Machine-learning estimates, not calculations

At the ML-estimated r2SCAN+rVV10 level, TaMoN(001) on top of TiB2(10-12) shows an ideal work of separation (W_sep) of 3.18 J m⁻².
According to ML-estimated r2SCAN+rVV10, Ta2AlC(0001) on top of In(101) has an ideal work of separation (W_sep) of 3.28 J m⁻².
At the ML-estimated r2SCAN+rVV10 level, TaN(10-11) (P-6m2) on top of Cu3VSe4(110) (remark: this method failed a lab check: work of separation) shows an ideal work of separation (W_sep) of 2.12 J m⁻².
At the ML-estimated r2SCAN+rVV10 level, I41md NbAs(101) on Pm-3m LaPd3(111) shows an ideal work of separation (W_sep) of 2.19 J m⁻².
At the ML-estimated r2SCAN+rVV10 level, P63/mmc Re(10-10) on R-3m HgIn(01-12) shows an ideal work of separation (W_sep) of 2.69 J m⁻².
At the ML-estimated r2SCAN+rVV10 level, the interface between Ag(111) and LaB6(111) (calcium hexaboride structure) (remark: this method has passed no lab check, and failed one on pairs that react) shows a separation work of 1.32 J m⁻².
At the ML-estimated r2SCAN+rVV10 level, NiSb(10-10) on top of Hf2S(10-10) shows an ideal work of separation (W_sep) of 1.3 J m⁻².
According to ML-estimated r2SCAN+rVV10, Fm-3m Pd(100) on P-3m1 Ni2In3(01-11) has an ideal work of separation (W_sep) of 3.08 J m⁻².
At the ML-estimated r2SCAN+rVV10 level, Ni3P(110) on top of TaNi3(001) shows an ideal work of separation (W_sep) of 3.53 J m⁻².
According to ML-estimated r2SCAN+rVV10, Cu(110) on top of ThCl4(101) (remark: this method failed a lab check: work of separation) has an ideal work of separation (W_sep) of 0.54 J m⁻².
According to ML-estimated r2SCAN+rVV10, PrN(100) on top of Mg4Nb2O9(0001) has an ideal work of separation (W_sep) of 1.25 J m⁻².
According to ML-estimated r2SCAN+rVV10, Fm-3m Mg2Sn(110) on Fm-3m CdO(100) has an ideal work of separation (W_sep) of 1.44 J m⁻².
According to ML-estimated r2SCAN+rVV10, MgS(100) on top of TcP3(100) has an ideal work of separation (W_sep) of 0.45 J m⁻².
At the ML-estimated r2SCAN+rVV10 level, Pm-3m NiAl(110) on Pa-3 RuSe2(100) (remark: this method failed a lab check: work of separation) shows an ideal work of separation (W_sep) of 1.63 J m⁻².
According to ML-estimated r2SCAN+rVV10, cubic GeTe(110) on top of BaF2(110) has an ideal work of separation (W_sep) of 0.29 J m⁻².
At the ML-estimated r2SCAN+rVV10 level, Ag2O(110) on top of SiO2(100) (P41212) shows an ideal work of separation (W_sep) of 2.76 J m⁻².